Machine-learning estimates for real and hypothetical materials.

When In2CuTi (space group #123) is calculated with ML-r2SCAN, the bulk modulus is 102 GPa. We ran ML-r2SCAN on SnGePd3O10 (space group #38) and found that its bulk modulus is 188 GPa. When MgCu3Si7 (space group R-3c) is calculated with ML-r2SCAN, the predicted band gap is 0.00 eV. When 1L-h-BN in contact with vanadium nitride (100) is calculated with ML-r2SCAN+rVV10 with HSE06 band edges (remark: this method failed a lab check), the electron barrier is 2.41 eV. We ran ML-r2SCAN on the (101) surface of RaPtIn (space group Pnma) and found that its surface energy is 0.45 J/m². We ran ML-r2SCAN+rVV10 on amorphous Ga51Sb43Ge6 oxide (remark: a learned potential made the glass) and found that its Young's modulus is 101 GPa. We ran ML-r2SCAN+rVV10 on amorphous B-Mg-In-O (cation ratio B:Mg:In = 61:21:18) (remark: a learned potential made the glass) and found that its density is 3.39 g/cm³. We ran ML-HSE06 on PbSeO3 (lead selenite) (space group #11) and found that its predicted band gap is 4.15 eV.